Estimated by a model fitted to DFT

tetragonal HfH2(112)/orthorhombic Zr3AlN(021) interface / estimated r2SCAN+rVV10 / work of separation: 2.67 J m-2
hexagonal MgB2(10-11)/rhombohedral MgTiO3(0001) interface / estimated r2SCAN+rVV10 (remark: this method failed a lab check: work of separation) / work of separation: 1.16 J m-2
Sc(0001)/Ta-terminated TaN(0001) (tungsten carbide type) / estimated r2SCAN+rVV10 (remark: this method has passed no lab check, and failed one on pairs that react) / work of separation: 4.17 J m-2
orthorhombic Y4C5(010)/cubic BeSe(110) interface / estimated r2SCAN+rVV10 (remark: this method failed a lab check: work of separation) / work of separation: 1.63 J m-2
P-4m2 AlGaAs2(001) [zincblende (100)] on F-43m AlAs(100) / estimated r2SCAN+rVV10 / work of separation: 1.86 J m-2
tetragonal MnF2(101)/trigonal CaSb2O6(11-20) interface / estimated r2SCAN+rVV10 / work of separation: 1.6 J m-2
hexagonal Mg(10-10)/orthorhombic perovskite NdRhO3(100) interface / estimated r2SCAN+rVV10 (remark: this method failed a lab check: work of separation) / work of separation: 3.21 J m-2
cubic CoSi(100)/tetragonal Ca4As2O(001) interface / estimated r2SCAN+rVV10 (remark: this method failed a lab check: work of separation) / work of separation: 1.87 J m-2
fcc Cu(111)/monoclinic Pt5Se4(001) interface / estimated r2SCAN+rVV10 / work of separation: 1.93 J m-2
Im-3m Na(110) on I4/mcm Zr2Ni(110) / estimated r2SCAN+rVV10 / work of separation: 1.22 J m-2
Pnma Co2Si(001) on Im-3m W(100) / estimated r2SCAN+rVV10 / work of separation: 5.26 J m-2
tetragonal InGaP2(001) [zincblende (100)]/cubic GaP(110) interface / estimated r2SCAN+rVV10 / work of separation: 1.05 J m-2
orthorhombic AlInN2(010) [wurtzite (10-10)]/scheelite-type CaZnF4(112) interface / estimated r2SCAN+rVV10 / work of separation: 1.12 J m-2
cubic PrH2(111)/tetragonal CuGaSe2(110) interface / estimated r2SCAN+rVV10 (remark: this method failed a lab check: work of separation) / work of separation: 1.22 J m-2
hexagonal Pt2B(0001)/tetragonal Zr5Te4(110) interface / estimated r2SCAN+rVV10 / work of separation: 2.19 J m-2
cubic TaN(100)/tetragonal Sn(101) interface / estimated r2SCAN+rVV10 / work of separation: 1.43 J m-2
trigonal MgAl2C2(10-11)/tetragonal CuAlS2(101) interface / estimated r2SCAN+rVV10 / work of separation: 0.97 J m-2
tetragonal Mo5Si3(110)/cubic K2SnCl6(100) interface / estimated r2SCAN+rVV10 (remark: this method failed a lab check: work of separation) / work of separation: 0.68 J m-2
CsCl-type TiRe(100)/β-Li3Sb(100) interface / estimated r2SCAN+rVV10 (remark: this method failed a lab check: work of separation) / work of separation: 2.32 J m-2
hexagonal TiSe(10-10)/trigonal Ag2F(01-11) interface / estimated r2SCAN+rVV10 / work of separation: 1.5 J m-2
β-Co(100)/monoclinic MoTe2(001) interface / estimated r2SCAN+rVV10 / work of separation: 1.3 J m-2
Pd(001) on MoO3(100) (molybdite structure) / estimated r2SCAN+rVV10 (remark: this method failed a lab check: a work of adhesion's change between two substrates) / work of separation: 0.98 J m-2
CrSi2-type NbGe2(10-11)/C54 RuAl2(101) interface / estimated r2SCAN+rVV10 (remark: this method failed a lab check: work of separation) / work of separation: 2.92 J m-2
Ta(110)/B-terminated rhenium diboride-type ReB2(0001) / estimated r2SCAN+rVV10 (remark: this method has passed no lab check, and failed one on pairs that react) / work of separation: 5.33 J m-2
Os(0001) on Ti2N(110) (anti-rutile structure) / estimated r2SCAN+rVV10 (remark: this method has passed no lab check, and failed one on pairs that react) / work of separation: 4.16 J m-2
tetragonal TmOI(001)/cubic Ge(110) interface / estimated r2SCAN+rVV10 / work of separation: 0.34 J m-2
cubic TaN(100)/hexagonal LiO(10-12) interface / estimated r2SCAN+rVV10 (remark: this method failed a lab check: work of separation) / work of separation: 6.72 J m-2
CuAu(101)/BaO-terminated cubic perovskite-type BaSnO3(001) / estimated r2SCAN+rVV10 (remark: this method failed a lab check: a work of adhesion's change between two substrates) / work of separation: 0.7 J m-2
orthorhombic CuSe2(101)/monoclinic ZrTe3(001) interface / estimated r2SCAN+rVV10 / work of separation: 0.3 J m-2
tetragonal TiAlN2(001) [rock salt (100)]/monoclinic CuNbO3(110) interface / estimated r2SCAN+rVV10 (remark: this method failed a lab check: work of separation) / work of separation: 1.83 J m-2
P6/mmm HfB2(0001) on P63/mmc AlTi4N3(0001) / estimated r2SCAN+rVV10 / work of separation: 8.84 J m-2
rhombohedral Pd20Te7(11-20)/fluorite-type PtIn2(110) interface / estimated r2SCAN+rVV10 / work of separation: 2.08 J m-2